Estimates from a network trained on simulations for known or invented materials (not calculations)

Compound, Method, Remark, Refractive index at 633 nm
a-Ta0.5Al0.3Zr0.2O2.1, ML-r2SCAN with HSE06's shift, a learned potential made the glass; this method failed a lab check, 2.01
amorphous silicon aluminum boron oxynitride (Si0.67Al0.22B0.11O1.117N0.479), ML-r2SCAN with HSE06's shift, a learned potential made the glass; this method failed a lab check, 1.67
amorphous silicon magnesium oxynitride (Si0.53Mg0.47O0.612N0.612), ML-r2SCAN with HSE06's shift, a learned potential made the glass; this method failed a lab check, 1.82
amorphous Zn62Si18W13Mg7 oxide, ML-r2SCAN with HSE06's shift, a learned potential made the glass; this method failed a lab check, 1.87
a-Ti0.49Bi0.32Nb0.19O1.94, ML-r2SCAN with HSE06's shift, a learned potential made the glass; this method failed a lab check, 2.39
amorphous Al54Si33Ba13 oxynitride with 34% N, ML-r2SCAN with HSE06's shift, a learned potential made the glass; this method failed a lab check, 1.78
amorphous Sb59Ti34Mg7 oxynitride with 22% N, ML-r2SCAN with HSE06's shift, a learned potential made the glass; this method failed a lab check, 2.36
a-Si0.74Zr0.26Ox, ML-r2SCAN with HSE06's shift, a learned potential made the glass; this method failed a lab check, 1.62
a-In0.77B0.15Si0.08Ox, ML-r2SCAN with HSE06's shift, a learned potential made the glass; this method failed a lab check, 1.99
a-Sn0.51Si0.24Al0.18Zn0.07O1.84, ML-r2SCAN with HSE06's shift, a learned potential made the glass; this method failed a lab check, 1.85
a-Si0.65Sr0.24Ge0.11O1.76, ML-r2SCAN with HSE06's shift, a learned potential made the glass; this method failed a lab check, 1.57
"a-La–Ca–Al–O (28.7 at.% La, 7.9 at.% Ca, 5 at.% Al and 58.4 at.% O)", ML-r2SCAN with HSE06's shift, a learned potential made the glass; this method failed a lab check, 2.00
a-Zr0.45La0.22Te0.22Pb0.11O1.78, ML-r2SCAN with HSE06's shift, a learned potential made the glass; this method failed a lab check, 2.12
a-Te0.69Nb0.15Ge0.12Al0.04O2.05, ML-r2SCAN with HSE06's shift, a learned potential made the glass; this method failed a lab check, 2.12
amorphous Te53Zr32Si15 oxide, ML-r2SCAN with HSE06's shift, a learned potential made the glass; this method failed a lab check, 2.03
amorphous Si42Y33B25 oxynitride with 10% N, ML-r2SCAN with HSE06's shift, a learned potential made the glass; this method failed a lab check, 1.73
amorphous zirconium magnesium strontium oxynitride (Zr0.68Mg0.26Sr0.06O0.929N0.5), ML-r2SCAN with HSE06's shift, a learned potential made the glass; this method failed a lab check, 2.33
amorphous In57Si23Sn13Ga7 oxide, ML-r2SCAN with HSE06's shift, a learned potential made the glass; this method failed a lab check, 1.93
amorphous La68Se18Ga9Ti5 oxide, ML-r2SCAN with HSE06's shift, a learned potential made the glass; this method failed a lab check, 2.03
amorphous Si80Ir20 oxynitride with 17% N, ML-r2SCAN with HSE06's shift, a learned potential made the glass; this method failed a lab check, 1.69
a-Ge0.61Zr0.27Zn0.06Bi0.06O1.91, ML-r2SCAN with HSE06's shift, a learned potential made the glass; this method failed a lab check, 1.88
a-Lu0.69Ta0.31O1.81, ML-r2SCAN with HSE06's shift, a learned potential made the glass; this method failed a lab check, 2.03
a-N0.52Nb0.31H0.1C0.07 (mass density 2.928 g cm⁻³), ML-r2SCAN with HSE06's shift, a learned potential made the glass; this method failed a lab check, 2.8
amorphous Al48Hf42Zr10 oxide, ML-r2SCAN with HSE06's shift, a learned potential made the glass; this method failed a lab check, 1.93